Task: estimate the ML-DFT-r2SCAN result for Na₄LaCu₂Ag₅F₁₆ (space group R-3m).
Answer: hole mass 14.0 m_e

Task: estimate the ML-r2SCAN+rVV10 result for YCN₃O₆Cl₃ (space group P2₁/c).
Answer: hole mass 13.5 m_e